Predictions of a model fitted to DFT.

Q: What does ML-r²SCAN+rVV10 give for Y4ThSb4P (R-3m)?
A: The longitudinal sound speed is 4.52 km/s.

Q: What does ML-r²SCAN give for Ti5Co3GeRh7 (P-1)?
A: The bulk over shear modulus is 2.59.

Q: What does ML-r²SCAN+rVV10 give for Na2TeCl6 (R-3)?
A: The predicted gap slope with log volume is 1.11 eV.

Q: What does ML-r²SCAN give for ordered SrZnSTe0.5Se0.5 (P3m1)?
A: The largest clamped film e31f is 0.343 C/m².